Estimated by a model fitted to DFT

formula; symmetry; case; functional; remark; result
alpha-Al2O3; -; S_O substitution paired with a Mn_i interstitial; ML-estimated HSE06; shallow levels aren't counted; ε(+4/+3) − E_V 0.82 eV
wurtzite AlN; -; nearest-neighbour pair of the Te_N substitutional defect and Li on the Al sublattice; surrogate HSE06; shallow levels aren't counted; location of ε(+2/+1) above the valence band edge 1.24 eV
monoclinic ZrO2; P21/c; Ti_Zr substitutional defect paired with a single As atom replacing Zr at nearest-neighbour distance; estimated HSE06; shallow levels aren't counted; ε(+3/+2) referenced to the valence band edge 0.18 eV
polar orthorhombic HfO2; -; one Ag atom in place of a host Hf atom as a nearest neighbour of one F atom in an interstitial position; ML-predicted HSE06; shallow levels aren't counted; +1/0 ionization level above the VBM 0.46 eV
orthorhombic Si2N2O; -; nearest-neighbor pair of a S_N substitution and carbon substituting for silicon; estimated HSE06; -; pair binding energy at total charge -1 2.74 eV
4H-SiC; -; Mg atom occupying a Si site paired with a Cu_i interstitial; ML-predicted HSE06; shallow levels aren't counted; transition level above valence band (0/-1) 0.77 eV
monoclinic Ga2O3; -; calcium replacing a gallium atom paired with strontium replacing a gallium atom; estimated HSE06; shallow levels aren't counted; -1/-2 ionization level above the VBM 1.49 eV
zinc-blende GaP; -; -2 state of the Se_P-V_P pair; ML-estimated HSE06; -; migration barrier 3.06 eV